Surrogate-model predictions

compound & space group & case & functional & result \\
\hline
β-gallium sesquioxide & - & pair made of a Ta atom occupying a Ga lattice site and a B atom occupying a Ga lattice site & ML-estimated DFT-HSE06 & binding energy E$_b$ (positive = bound) for ($\mathrm{B_{Ga}}$–$\mathrm{Ta_{Ga}}$)$^{0}$ formed from $\mathrm{B_{Ga}}^{0}$ + $\mathrm{Ta_{Ga}}^{0}$ 0.27 eV \\
cubic red copper oxide & Pn$\bar{3}$m & pair made of a H interstitial and a Sr atom occupying a Cu lattice site & ML-estimated DFT-HSE06 & binding energy E$_b$ (positive = bound) for neutral pair from neutral constituents 1.6 eV \\